# Learned estimates of DFT results

With ML-DFT-HSE06, we obtain for Zr2Cd3O7 (space group Cmcm, #63) an α_e of 20.6 Å³ per formula unit.
With ML-DFT-r2SCAN, we obtain for lithium gallium nitride (space group P2_1/c, #14) a ΣI_IR of 4275 km/mol.
Calculations on BaTcP2O8 (space group C2/m, #12) with ML-DFT-HSE06 yield an estimated direct band gap of 3.54 eV.
With ML-DFT-HSE06, we obtain for WSc2O6 (space group Pmn2_1, #31) a reflectivity below the band gap of 0.129.